Surrogate-model predictions

Task: estimate the ML-predicted HSE06 result for calcium substituting for gallium paired with an extra, interstitial fluorine atom in zinc-blende GaP in F-43m.
Answer: fixed-charge binding energy for Ca_Ga(-1) + F_i(-1) → Ca_Ga–F_i(-2) 0.13 eV

Q: What does ML-predicted HSE06 give for the F_i-Zr_i complex in monoclinic ZrO2 in P21/c?
A: The fixed-charge binding energy for F_i(-1) + Zr_i(+1) → F_i–Zr_i(0) is 0.6 eV.

Q: What does ML-predicted HSE06 give for a nearest-neighbor pair of Si substituting for C and a Nb atom occupying a Si site in 4H-SiC?
A: The complex binding energy with E_F at the valence band's top is 0.89 eV.

Q: What does ML-HSE06 give for the Nb_Hf-Zr_Hf complex in monoclinic HfO2 (remark: shallow levels aren't counted)?
A: The energy of the 0/-1 transition above the valence band top is 4.5 eV.